crystal  functional  unrelaxed separation energy per unit area [J m⁻²]
thallium(0001)–1L-ZrS3 interface  ML-r²SCAN+rVV10  0.48